Machine-learning estimates, not calculations

Q: What does ML-predicted r2SCAN+rVV10 give for YGa<sub>2</sub> (10-11) on a lithium bromide (100) substrate (remark: this method failed a lab check: work of separation)?
A: The work of separation is 0.4 J m⁻².

Task: estimate the ML-predicted r2SCAN+rVV10 result for nickel (111) on a Co<sub>2</sub>MnAl (111) substrate.
Answer: work of separation 4.5 J m⁻²